Surrogate-model predictions

compound, space group, system, theory, result
ZrO2, P21/c, "Na migration by the interstitial mechanism, monoclinic, charge +1", ML-estimated HSE06, migration barrier 2.29 eV
SiC, P63mc, "mobile interstitial Mo [+2], 4H", surrogate HSE06, diffusion barrier 3.17 eV